# Surrogate-model predictions for real and hypothetical materials

TaS2/SnSe2 monolayer was studied in ML-r²SCAN+rVV10, where its work per unit area to rigidly separate the interface equals 0.3 J/m².

ZrC (100)/WSe2 monolayer was studied in ML-r²SCAN+rVV10, where its work per unit area to rigidly separate the interface equals 0.5 J/m².

RuO2 (110)/h-BN monolayer was studied in ML-r²SCAN+rVV10, where its work per unit area to rigidly separate the interface equals 0.4 J/m².

Au (110)/ZrS3 monolayer was studied in ML-r²SCAN+rVV10, where its work per unit area to rigidly separate the interface equals 0.7 J/m².

monolayer HfS2 on PdBi2 was studied in ML-r²SCAN+rVV10, where its work per unit area to rigidly separate the interface equals 0.4 J/m².

monolayer WSSe (S side down) on Zn(0001) was studied in ML-r²SCAN+rVV10, where its work per unit area to rigidly separate the interface equals 0.4 J/m².

Ni (100)/MoSi2N4 monolayer was studied in ML-r²SCAN+rVV10, where its work per unit area to rigidly separate the interface equals 0.8 J/m².

Cu (110)/GaS monolayer was studied in ML-r²SCAN+rVV10, where its work per unit area to rigidly separate the interface equals 0.8 J/m².

monolayer HfS2 on Mo(110) was studied in ML-r²SCAN+rVV10, where its work per unit area to rigidly separate the interface equals 2.1 J/m².

monolayer phosphorene on Tl(0001) was studied in ML-r²SCAN+rVV10, where its work per unit area to rigidly separate the interface equals 0.5 J/m².

Within ML-r²SCAN+rVV10, monolayer MoS2 on In(001) is found to have a work per unit area to rigidly separate the interface of 0.4 J/m².

Within ML-r²SCAN+rVV10, monolayer PtTe2 on Sn(101) is found to have a work per unit area to rigidly separate the interface of 0.5 J/m².

Within ML-r²SCAN+rVV10, Rh (110)/TiS3 monolayer is found to have a work per unit area to rigidly separate the interface of 3.1 J/m².

Re (10-10)/ZrS2 monolayer was studied in ML-r²SCAN+rVV10, where its work per unit area to rigidly separate the interface equals 2.7 J/m².

Within ML-r²SCAN+rVV10, monolayer ZrSe2 on TiSe2 is found to have a work per unit area to rigidly separate the interface of 0.3 J/m².

TaS2/MoTe2 monolayer was studied in ML-r²SCAN+rVV10, where its work per unit area to rigidly separate the interface equals 0.4 J/m².